Properties predicted by machine learning for materials that may not exist (not first-principles results)

Compound & Space group & System & Functional & Remark & Result \\
\hline
Rb2Mg3H8 & R-3m & (11-23) surface & ML-DFT-r2SCAN & - & surface energy σ 0.30 J m⁻² \\
Au$_{8}$Al$_{3}$ intermetallic & R$\bar{3}$c & (11$\bar{2}$0) slab & ML-DFT-r2SCAN & - & surface energy σ 0.96 J m⁻² \\
Nd$_{3}$Cr$_{2}$N$_{4}$ (neodymium chromium nitride) & C2/m & (201) slab & ML-DFT-r2SCAN & - & surface energy σ 1.41 J m⁻² \\
amorphous Al$_{0.06}$Ge$_{0.06}$As$_{0.43}$S$_{0.45}$ & - & - & an ML model of a learned potential & - & mass density (ρ) 3.31 g/cc \\
Nb$_{4}$V$_{2}$C$_{3}$P$_{3}$ & C2/c & - & ML-DFT-r2SCAN & - & ΔE$_{f}$ -0.84 eV atom⁻¹ \\
C$_{32}$H$_{30}$Si$_{2}$ & P$\bar{1}$ & - & ML-r2SCAN+rVV10 & - & predicted energy gap 2.00 eV \\
VIr on CdZnTe2(110) & - & - & ML-r2SCAN with HSE06 band edges & this method failed a lab check & Φ$_{Bn}$ 0.47 eV \\
LaCrTeO6 & P-31c & La migration by the vacancy mechanism, charge: 3, path: the easiest & ML-HSE06 on a learned potential's paths & - & barrier height for migration 3.13 eV \\